Approximate values from a learned model (not simulated directly)

When LaGeC (P4_122) is calculated with ML-r2SCAN, the longitudinal speed of sound is 4.6 km/s.
We ran ML-r2SCAN on Zn3Au2 (I4/mmm) and found that its longitudinal speed of sound is 3.4 km/s.
When ZrTa3W4C8 (Cmmm) is calculated with ML-r2SCAN, the longitudinal speed of sound is 6.7 km/s.
We ran ML-r2SCAN on Hf2Sc6Ta9Ti3Ge24 (P-42m) and found that its longitudinal speed of sound is 5.3 km/s.
When LiCa6Be6Ni4Pt6 (Pnma) is calculated with ML-r2SCAN, the longitudinal speed of sound is 4.3 km/s.
When Ba3YAu4 (P4/mmm) is calculated with ML-r2SCAN, the longitudinal speed of sound is 2.7 km/s.
When CaMgAuGa (C2/m) is calculated with ML-r2SCAN, the longitudinal speed of sound is 3.9 km/s.
We ran ML-r2SCAN on Hf2Ni3GaGe4 (P-4m2) and found that its longitudinal speed of sound is 4.7 km/s.
When BaCa2Ga2Ge2 (Immm) is calculated with ML-r2SCAN, the longitudinal speed of sound is 4.6 km/s.
We ran ML-r2SCAN on BaZr(AsO4)2 (R-3m) and found that its longitudinal speed of sound is 5.1 km/s.
We ran ML-r2SCAN on NiPd2Au (I4/mmm) and found that its longitudinal speed of sound is 4.3 km/s.
When MnAl4Pd12W3 (R-3) is calculated with ML-r2SCAN, the longitudinal speed of sound is 5.0 km/s.
When NiPd6Al (P4/mmm) is calculated with ML-r2SCAN, the longitudinal speed of sound is 4.8 km/s.
When BaMnIn4O8 (R3m) is calculated with ML-r²SCAN+U, the longitudinal speed of sound is 5.4 km/s.
When MoAu2(SeO4)4 (P1) is calculated with ML-r2SCAN, the longitudinal speed of sound is 3.0 km/s.
When Nb3Ge2Ir15Ru10W20 (Cm) is calculated with ML-r2SCAN, the longitudinal speed of sound is 5.5 km/s.